Learned estimates of DFT results for materials that may not exist (not calculations)

Q: What does ML-DFT-r2SCAN give for InZn15Nd2Sr (Pmm2)?
A: The electrical resistivity times electron mean free path (ρ·λ) for transport along the best axis is 16 ×10⁻¹⁶ Ω m².

Task: estimate the ML-DFT-r2SCAN result for Gd9Y6Fe2As9Rh3 (C2/m).
Answer: electrical resistivity times electron mean free path (ρ·λ) for transport along the best axis 35 ×10⁻¹⁶ Ω m²

Q: What does ML-DFT-r2SCAN give for UAsSe (I4/mmm)?
A: The electrical resistivity times electron mean free path (ρ·λ) for transport along the best axis is 17 ×10⁻¹⁶ Ω m².

Task: estimate the ML-DFT-r2SCAN result for GaNb4Ta56Sb3 (Cmmm).
Answer: electrical resistivity times electron mean free path (ρ·λ) for transport along the best axis 8 ×10⁻¹⁶ Ω m²

Task: estimate the ML-DFT-r2SCAN result for Ga3In2La3 (R-3).
Answer: electrical resistivity times electron mean free path (ρ·λ) for transport along the best axis 27 ×10⁻¹⁶ Ω m²

Q: What does ML-DFT-r2SCAN give for Pd6Sn6Co4Zn4Pr5 (I4/mmm)?
A: The electrical resistivity times electron mean free path (ρ·λ) for transport along the best axis is 21 ×10⁻¹⁶ Ω m².

Q: What does ML-DFT-r2SCAN give for Nb4Zr3 (I4/mmm)?
A: The electrical resistivity times electron mean free path (ρ·λ) for transport along the best axis is 6.0 ×10⁻¹⁶ Ω m².

Q: What does ML-DFT-r2SCAN give for Ag6Cu11Nb2Ti3B5 (P-42m)?
A: The electrical resistivity times electron mean free path (ρ·λ) for transport along the best axis is 16 ×10⁻¹⁶ Ω m².

Task: estimate the ML-DFT-r2SCAN result for Al8Co4Th (I4/mmm).
Answer: electrical resistivity times electron mean free path (ρ·λ) for transport along the best axis 17 ×10⁻¹⁶ Ω m²

Task: estimate the ML-DFT-r2SCAN result for Sc6TiIr6Pt5 (Amm2).
Answer: electrical resistivity times electron mean free path (ρ·λ) for transport along the best axis 11 ×10⁻¹⁶ Ω m²

Q: What does ML-DFT-r2SCAN give for MoMn2ScZr (P2_1/m)?
A: The electrical resistivity times electron mean free path (ρ·λ) for transport along the best axis is 19 ×10⁻¹⁶ Ω m².

Q: What does ML-DFT-r2SCAN give for Ti2MgTe4 (C2/m)?
A: The electrical resistivity times electron mean free path (ρ·λ) for transport along the best axis is 94 ×10⁻¹⁶ Ω m².

Q: What does ML-DFT-r2SCAN give for CoZr4Si (Fmmm)?
A: The electrical resistivity times electron mean free path (ρ·λ) for transport along the best axis is 16 ×10⁻¹⁶ Ω m².

Q: What does ML-DFT-r2SCAN give for RhCr5V6 (Immm)?
A: The electrical resistivity times electron mean free path (ρ·λ) for transport along the best axis is 9 ×10⁻¹⁶ Ω m².

Q: What does ML-DFT-r2SCAN give for InNiY2Ge5 (Amm2)?
A: The electrical resistivity times electron mean free path (ρ·λ) for transport along the best axis is 13 ×10⁻¹⁶ Ω m².

Task: estimate the ML-DFT-r2SCAN result for Rh7Pt12SnSc7 (Imma).
Answer: electrical resistivity times electron mean free path (ρ·λ) for transport along the best axis 14 ×10⁻¹⁶ Ω m²

Q: What does ML-DFT-r2SCAN give for Mg5Pd7Zr (Imm2)?
A: The electrical resistivity times electron mean free path (ρ·λ) for transport along the best axis is 15 ×10⁻¹⁶ Ω m².

Q: What does ML-DFT-r2SCAN give for HfScTaInC (Pm)?
A: The electrical resistivity times electron mean free path (ρ·λ) for transport along the best axis is 13 ×10⁻¹⁶ Ω m².

Task: estimate the ML-r2SCAN+U+rVV10 result for Co2Fr3Cl8 (R-3m).
Answer: electrical resistivity times electron mean free path (ρ·λ) for transport along the best axis 79 ×10⁻¹⁶ Ω m²

Task: estimate the ML-DFT-r2SCAN result for Fe2ZrAs2 (P-3m1).
Answer: electrical resistivity times electron mean free path (ρ·λ) for transport along the best axis 22 ×10⁻¹⁶ Ω m²

Q: What does ML-DFT-r2SCAN give for Mg4NiSi5 (P4/mmm)?
A: The electrical resistivity times electron mean free path (ρ·λ) for transport along the best axis is 8 ×10⁻¹⁶ Ω m².

Task: estimate the ML-DFT-r2SCAN result for Ti2MnInC (P4/mmm).
Answer: electrical resistivity times electron mean free path (ρ·λ) for transport along the best axis 18 ×10⁻¹⁶ Ω m²

Task: estimate the ML-DFT-r2SCAN result for AgHfCa2 (P4/mmm).
Answer: electrical resistivity times electron mean free path (ρ·λ) for transport along the best axis 16 ×10⁻¹⁶ Ω m²

Task: estimate the ML-DFT-r2SCAN result for Mo3Ti8Al (P3m1).
Answer: electrical resistivity times electron mean free path (ρ·λ) for transport along the best axis 21 ×10⁻¹⁶ Ω m²

Task: estimate the ML-DFT-r2SCAN result for Ir4SnNi2Zr (P6_3/mmc).
Answer: electrical resistivity times electron mean free path (ρ·λ) for transport along the best axis 12 ×10⁻¹⁶ Ω m²

Q: What does ML-DFT-r2SCAN give for Zn4Mg4Sr (P4_2/nmc)?
A: The electrical resistivity times electron mean free path (ρ·λ) for transport along the best axis is 15 ×10⁻¹⁶ Ω m².

Q: What does ML-DFT-r2SCAN give for Y4Sc3Rh2 (C2/m)?
A: The electrical resistivity times electron mean free path (ρ·λ) for transport along the best axis is 21 ×10⁻¹⁶ Ω m².

Q: What does ML-DFT-r2SCAN give for Ru12Ga3Al6Sc11 (P3)?
A: The electrical resistivity times electron mean free path (ρ·λ) for transport along the best axis is 25 ×10⁻¹⁶ Ω m².

Q: What does ML-DFT-r2SCAN give for HfTi2Nb9 (Immm)?
A: The electrical resistivity times electron mean free path (ρ·λ) for transport along the best axis is 6.1 ×10⁻¹⁶ Ω m².

Q: What does ML-DFT-r2SCAN give for Co7SbTe15Ru3 (P2_1/c)?
A: The electrical resistivity times electron mean free path (ρ·λ) for transport along the best axis is 38 ×10⁻¹⁶ Ω m².

Q: What does ML-DFT-r2SCAN give for Zn17Ba5Ge8 (Amm2)?
A: The electrical resistivity times electron mean free path (ρ·λ) for transport along the best axis is 28 ×10⁻¹⁶ Ω m².

Task: estimate the ML-DFT-r2SCAN result for Zr2GeC (P6_3/mmc).
Answer: electrical resistivity times electron mean free path (ρ·λ) for transport along the best axis 13 ×10⁻¹⁶ Ω m²